Estimated by a model fitted to DFT

| compound | theory | remark | work of separation W_sep [J/m2] |
|---|---|---|---|
| film of RbTbSe2(0001) on InP(111)A | surrogate r2SCAN+rVV10 | - | 0.33 |
| Pm-3m ScAl3(110) on P-4m2 AlInAs2(001) [zincblende (100)] | surrogate r2SCAN+rVV10 | this method failed a lab check: work of separation | 1.66 |
| Pm-3m ThTe(110) on Fd-3m CoAl2O4(110) | surrogate r2SCAN+rVV10 | this method failed a lab check: work of separation | 2.03 |
| Ti(0001) on HfSi2(111) (C49 structure) | surrogate r2SCAN+rVV10 | this method has passed no lab check, and failed one on pairs that react | 4.35 |
| Pt(111) in contact with anti-CdI2-structured Nb2C(01−12) | surrogate r2SCAN+rVV10 | this method has passed no lab check, and failed one on pairs that react | 4.7 |
| film of BaNbO3(100) on Ta2AlC(0001) | surrogate r2SCAN+rVV10 | - | 2.8 |
| Al(111) in contact with rutile-structured IrO2(110) | surrogate r2SCAN+rVV10 | this method has passed no lab check, and failed one on pairs that react | 3.52 |
| film of cubic GeTe(110) on LiAlSi(110) | surrogate r2SCAN+rVV10 | - | 1.1 |
| P21/m TaSe3(10-2) on I41/amd WB(001) | surrogate r2SCAN+rVV10 | - | 1.23 |
| film of HfGe2(010) on Xe(111) | surrogate r2SCAN+rVV10 | this method failed a lab check: work of separation | 0.3 |
| film of Au(111) on Sm2O2Te(101) | surrogate r2SCAN+rVV10 | this method failed a lab check: work of separation | 1.03 |
| film of Ta3AlC2(0001) on Pt6Si5(001) | surrogate r2SCAN+rVV10 | - | 4.51 |
| film of tetragonal YSi2(101) on VB(010) | surrogate r2SCAN+rVV10 | - | 3.96 |
| film of Ba3Nb2O8(0001) on CrN(100) | surrogate r2SCAN+rVV10 | - | 0.52 |
| film of BiTi8O7(010) on NbO(100) | surrogate r2SCAN+rVV10 | - | 2.84 |
| film of AlInAs2(100) [zincblende (110)] on tetragonal ZrO2(100) | surrogate r2SCAN+rVV10 | - | 0.96 |